ML-r2SCAN+rVV10 predicts that Mo(110) on CoO-ended PtCoO2(01−11) (delafossite structure) (remark: this method failed a lab check) has a work of separation of 3.83 J/m².